At the ML-r2SCAN level, SrAuGe2 (space group Cmcm) shows a C12 of 49 GPa.